| compound | symmetry | functional | Poisson's ratio (μ) |
|---|---|---|---|
| tetragonal Au₄MoO₄ | I4/mmm, tetragonal | ML-DFT (r2SCAN) | 0.406 |
| rhombohedral Y₃Ag₄ | R3̄, rhombohedral | ML-DFT (r2SCAN) | 0.378 |
| Ca6PN2 | C2/m | ML-DFT (r2SCAN) | 0.271 |
| monoclinic SrPb₃I₄BrCl₃ | P2₁/m, monoclinic | ML-r²SCAN+rVV10 | 0.302 |
| Sc5HfIr6 | Immm | ML-DFT (r2SCAN) | 0.334 |
| tetragonal Mg₂ZnAg₄ | I4/mmm, tetragonal | ML-DFT (r2SCAN) | 0.367 |
| Ca2ZnWO6 | R3m | ML-DFT (r2SCAN) | 0.320 |
| monoclinic Sc₃AlSi₂Ir₃Pt₃ | C2/m, monoclinic | ML-DFT (r2SCAN) | 0.302 |